ML estimates for possibly hypothetical materials (not simulated directly)

Crystal & Symmetry & System & Functional & Remark & Result \\
\hline
BiGeS4 & P2/c & - & ML-G0W0 with spin-orbit coupling & - & estimated bandgap 2.02 eV \\
Al3Sc(111) on KBr(110) (rock salt structure) & - & - & ML-r2SCAN+rVV10 with HSE06 band edges & - & φ$_{Bn}$ 2.11 eV \\
Ga2NP & P-4m2 & neutral Ga vacancy, Ga-rich & ML-DFT (r2SCAN) & - & defect formation enthalpy ΔH$_{f}$ 4.19 eV \\
Mg3CoNi6Sn6Rh4 & F222 & - & ML-DFT (r2SCAN) & - & estimated bandgap 0.00 eV \\
NbZn$_{2}$(10-10) surface & P6$_{3}$/mmc, hexagonal & - & ML-DFT (r2SCAN) & - & surface energy per unit area 2.10 J/m2 \\
VReSe$_{4}$ (2L) & - & - & ML-r2SCAN+rVV10 & this method failed a lab check & separation work 0.350 J/m2 \\
Tl$_{2}$Sr$_{2}$O$_{5}$ & Cmc2$_{1}$, orthorhombic & - & ML-hybrid DFT (HSE06) & - & ε$_{inf}$ 4.48 \\
CeFe2Si2 & I4/mmm & - & ML-DFT (r2SCAN) & - & plasma frequency 2.48 eV \\
V$_{16}$CoCu$_{7}$B$_{9}$ & Pmma, orthorhombic & - & ML-r2SCAN, quasi-harmonic to first order & - & average linear CTE at 300 K (r2SCAN) 7.9 ppm/°C \\
Ta$_{3}$Sb/InAs(100) Schottky contact & - & - & ML-DFT (r2SCAN) & - & specific interface energy γ$_{i}$ 0.71 J/m2 \\
ZrSiON glass (21.3 at.% Zr, 15.4 at.% Si, 43 at.% O and 20.3 at.% N) & - & - & ML-r2SCAN+rVV10 & a learned potential made the glass & per-atom formation energy -2.69 eV per atom \\
amorphous Ti27Zn13Se60 & - & - & ML-DFT (r2SCAN) & a learned potential made the glass & total dielectric constant (electronic + ionic) 20.6 \\
As & R-3m, rhombohedral & single tungsten impurity atom & ML-r2SCAN+rVV10 & - & E$_{sol}$ relative to the pure solute element 2.35 eV \\
β-Al$_{0.75}$In$_{0.5}$Ga$_{0.75}$O$_{3}$/β-Ga$_{1.75}$Al$_{0.25}$O$_{3}$ heterojunction, coherently strained to (010)-oriented β-Al$_{1.25}$In$_{0.5}$Ga$_{0.25}$O$_{3}$ & - & - & an ML model of a dielectric-dependent hybrid with spin–orbit coupling & this method failed a lab check & E$_{v}$(β-Al$_{0.75}$In$_{0.5}$Ga$_{0.75}$O$_{3}$) - E$_{v}$(β-Al$_{0.25}$Ga$_{1.75}$O$_{3}$) -0.01 eV \\
ordered In$_{0.5}$Al$_{0.5}$P & P-4m2, tetragonal & neutral phosphorus-site vacancy (VP), phosphorus-rich environment & ML-r2SCAN+rVV10 & - & defect formation enthalpy ΔH$_{f}$ 3.75 eV \\
TiNiPt$_{2}$ & P4/mmm, tetragonal & interchange of one Ni atom and one Pt atom, charge: 0 & ML-DFT (r2SCAN) & - & E$_{f}$ (close antisite pair) 0.35 eV \\
zinc tungsten tin oxide glass (W/(Zn+W+Sn) = 0.33, Sn/(Zn+W+Sn) = 0.28) & - & - & ML-r2SCAN+rVV10 & a learned potential made the glass & dens. 6.29 g cm⁻³ \\
MgIn/3C-SiC(100) Schottky contact & - & - & ML-r2SCAN with HSE06 band edges & this method failed a lab check & φ$_{Bn}$ 0.39 eV \\
HfAlON glass (21.9 at.% Hf, 15.2 at.% Al, 55.3 at.% O and 7.5 at.% N) & - & - & ML-r2SCAN+rVV10 & a learned potential made the glass & elastic modulus 160 GPa \\
NiSSe$_{3}$ (2L) & - & - & ML-r2SCAN+rVV10 & this method failed a lab check & separation work 0.326 J/m2 \\
ZnY$_{3}$InGa$_{4}$TiO$_{15}$ & P2$_{1}$, monoclinic & - & ML-DFT (r2SCAN) & - & low-frequency dielectric constant 19.4 \\
NaRhGeO$_{4}$ & P2$_{1}$/m, monoclinic & interchange of one Ge atom and one O atom, charge: 0 & ML-DFT (r2SCAN) & - & E$_{f}$ (close antisite pair) 7.80 eV \\
Gd$_{2}$CuO$_{4}$(001) surface & Cmce, orthorhombic & from the bulk band edges & ML-hybrid DFT (HSE06) & - & ionization potential (IP) 6.58 eV \\
TlSbO3 & C2/m & interstitial O, in the growth that favours it most & ML-r2SCAN with HSE06 band edges & further charges may be stable & formation energy (E$_{F}$ = E$_{g}$/2) 1.79 eV \\